Machine-learning estimates, not calculations

[estimated r2SCAN+rVV10] CoSi2(111) deposited on AgScO2(01-12) (remark: this method failed a lab check: work of separation): ideal work of separation (W_sep) = 1.5 J m⁻²
[estimated r2SCAN+rVV10] R-3 Mo3Te4(10-11) on R-3c Al2O3(01-12) (remark: this method failed a lab check: work of separation): ideal work of separation (W_sep) = 0.6 J m⁻²
[estimated r2SCAN+rVV10] I41/amd MoB(001) on R-3m RbDyS2(10-11) (remark: this method failed a lab check: work of separation): ideal work of separation (W_sep) = 0.9 J m⁻²
[estimated r2SCAN+rVV10] P63/mmc NbSe2(0001) on Pm-3m Na3OCl(100) (remark: this method failed a lab check: work of separation): ideal work of separation (W_sep) = 0.6 J m⁻²
[estimated r2SCAN+rVV10] P6/mmm BaAg5(0001) on R-3c TeO3(10-11) (remark: this method failed a lab check: work of separation): ideal work of separation (W_sep) = 3.1 J m⁻²
[estimated r2SCAN+rVV10] PtTe(0001) deposited on AuZn(111): ideal work of separation (W_sep) = 1.1 J m⁻²
[estimated r2SCAN+rVV10] Os(0001) on top of MoC(10−10) (remark: this method has passed no lab check, and failed one on pairs that react): separation work = 5.4 J m⁻²
[estimated r2SCAN+rVV10] RuAl(111) deposited on PtS(100) (remark: this method failed a lab check: work of separation): ideal work of separation (W_sep) = 3 J m⁻²
[estimated r2SCAN+rVV10] TiB2(10-11) deposited on Sb2Te2Se(0001) (remark: this method failed a lab check: work of separation): ideal work of separation (W_sep) = 0.7 J m⁻²
[estimated r2SCAN+rVV10] hexagonal CdSe(11-20) deposited on Ag2BaSnS4(001): ideal work of separation (W_sep) = 0.7 J m⁻²
[estimated r2SCAN+rVV10] Ti5Si4(101) deposited on InGaSb2(100) [zincblende (110)] (remark: this method failed a lab check: work of separation): ideal work of separation (W_sep) = 2 J m⁻²
[estimated r2SCAN+rVV10] AlInAs2(112) [zincblende (110)] deposited on Sr2SnS4(100): ideal work of separation (W_sep) = 0.6 J m⁻²
[estimated r2SCAN+rVV10] P-3m1 BaMg2Sb2(0001) on Immm CsO(011): ideal work of separation (W_sep) = 0.2 J m⁻²
[estimated r2SCAN+rVV10] fcc Co(100) deposited on Ti2GaN(10-10): ideal work of separation (W_sep) = 2.6 J m⁻²
[estimated r2SCAN+rVV10] Pa-3 PdAs2(100) on Fm-3m TiC(100): ideal work of separation (W_sep) = 1.8 J m⁻²
[estimated r2SCAN+rVV10] TaB(001) deposited on Yb(110): ideal work of separation (W_sep) = 2.3 J m⁻²
[estimated r2SCAN+rVV10] P63/mmc LaSeF(10-10) on R3c BiFeO3(11-20): ideal work of separation (W_sep) = 0.8 J m⁻²
[estimated r2SCAN+rVV10] Fe(110) deposited on ZrW2(111): ideal work of separation (W_sep) = 5.4 J m⁻²
[estimated r2SCAN+rVV10] Y(0001) on top of AlN(11−20) (remark: this method failed its lab check): separation work = 2.4 J m⁻²
[estimated r2SCAN+rVV10] Pd(100) deposited on Ti2O3(11-20): ideal work of separation (W_sep) = 2.5 J m⁻²
[estimated r2SCAN+rVV10] Pd4Se(001) deposited on Er(0001): ideal work of separation (W_sep) = 4.6 J m⁻²
[estimated r2SCAN+rVV10] Sn(100) on top of TiO2-terminated BaTiO3(001) (remark: this method failed a lab check: a work of adhesion's change between two substrates): separation work = 0.7 J m⁻²
[estimated r2SCAN+rVV10] W2B(001) deposited on WB(112): ideal work of separation (W_sep) = 5.6 J m⁻²
[estimated r2SCAN+rVV10] InP(110) deposited on BaZnO2(01-12): ideal work of separation (W_sep) = 1.3 J m⁻²